{"compound": "Bi2SbTe3", "space_group": "P-3m1", "method": "ML-r²SCAN+rVV10", "average phonon frequency ⟨ω⟩ [cm-1]": 84}
{"compound": "Ta9AsO25", "space_group": "I-4", "system": "neutral O vacancy", "method": "ML-r2SCAN", "total magnetic moment change ΔM upon vacancy formation [μB]": 0.003}
{"compound": "SrYAgSe3", "space_group": "Cmcm", "method": "ML-r²SCAN shifted to the HSE06 gap + SOC", "optical constant n at 589 nm": 2.85}
{"compound": "CrB2O4", "space_group": "C2/c", "method": "ML-r²SCAN+U and HSE06", "vibrational frequency with the highest IR intensity [cm-1]": 920}
{"compound": "BaDy4IrPtO12", "space_group": "P1", "method": "ML-r2SCAN", "vibrational free energy at 50 K [meV/atom]": 59.3}
{"compound": "amorphous HfZrON (30 at.% Hf, 4.5 at.% Zr, 59 at.% O and 6.6 at.% N)", "method": "ML-r²SCAN+rVV10", "remark": "a learned potential made the glass", "average cation coordination number": 6.35}
{"compound": "Ba5Ga6Ag4Pd5", "space_group": "Imm2", "method": "ML-r2SCAN", "dip position in the reflection spectrum [nm]": 445}
{"compound": "NdPd2Pt3", "space_group": "P6/mmm", "method": "ML-r2SCAN", "total DOS at the Fermi energy [per eV per atom]": 0.72}
{"compound": "Rb2TlVO4", "space_group": "I-4", "method": "ML-r2SCAN", "formation energy per atom including spin-orbit coupling [eV atom⁻¹]": -2.05}
{"compound": "LaCuAu4In2", "space_group": "R-3m", "method": "ML-r2SCAN", "reflectivity for light of wavelength 633 nm [%]": 65.9}
{"compound": "CaAgScTe3", "space_group": "P21/m", "method": "ML-r2SCAN", "elastic stiffness constant C33 [GPa]": 65}
{"compound": "IrPo6Br3", "space_group": "R-3c", "method": "ML-r²SCAN + SOC", "valence-band spin splitting [meV]": 0.00}
{"compound": "BaHfTa", "space_group": "P4/nmm", "method": "ML-r2SCAN", "interband part of Im ε(ω) at a photon energy of 1.25 eV": 24.2}
{"compound": "Ca2Pt2GaAl3", "space_group": "Cm", "method": "ML-r2SCAN", "avg. Im ε_inter for λ from 800 to 2500 nm": 28.9}
{"compound": "RaTiNb2O8", "space_group": "C2/m", "method": "ML-r2SCAN", "m_e* (DOS) [m0]": 2.45}
{"compound": "InPo6Br3", "space_group": "Cmmm", "method": "ML-r²SCAN+rVV10 shifted to the HSE06 gap", "birefringence Δn at long wavelengths": 0.75}